# Approximate values from a learned model for real and hypothetical materials (not calculations)

When amorphous Pb57Hf43 oxide is calculated with ML-r²SCAN with HSE06's shift (remark: a learned potential made the glass; this method failed a lab check), the predicted Tauc gap is 3.03 eV.

We ran ML-G0W0 with spin-orbit coupling on In$_{2}$SrPoO$_{6}$ (C2, #5) and found that its predicted band gap is 3.55 eV.